Estimates, from a fitted model

# ML-estimated energy gap [eV]; ML-estimated heat of formation [eV/atom]
SmCsSiSe₄, 2.66 -1.47
Cs₂Ge₀.₉₆Mn₀.₀₄Cl₆, 3.15 -1.68
Ca3CdGaS4Cl3, 3.51 -1.90
cubic lead platinum fluoride Pb₀.₉₂Pt₀.₀₈F₂ (space group Fm3̄m), 4.12 -2.27
vanadium cobalt oxide VCoO₃, 1.60 -2.06
chromium cadmium chloride CrCd₂Cl₇, 3.19 -1.37
Zn0.2S0.8N, 3.58 0.39
CdZnSi2P4, 2.21 -0.35
sodium iodide NaI₃, 1.58 -0.72
Ba₃P₂S₉, 3.56 -1.41
Fe2S3Sr, 0.21 -1.17
Y2ZnO4, 4.73 -3.32
Cs2NbMo2O8, 1.57 -2.35
Ce₅Sb₂S₉Cl₃, 1.93 -1.90
lithium palladium chloride Li₂PdCl₄, 1.94 -1.53
thallium lithium tin sulfide Tl₂Li₂SnS₄, 2.32 -0.80
Mg0.6Cd0.4O, 4.12 -2.36
RbZn2BBr0.1Cl1.9O3, 6.29 -2.09
orthorhombic lanthanum neodymium cobalt oxide LaNdCo₂O₆ (space group Pnma), 0.80 -2.56
potassium tantalum copper sulfide K₂TaCuS₄, 2.93 -1.20
BiOCl0.49I0.51, 1.94 -1.17
CuBiP₂Te₆, 0.60 -0.09
Pr5GaSe2O7, 2.44 -3.23
CoLaSb₅O₁₀, 2.40 -1.81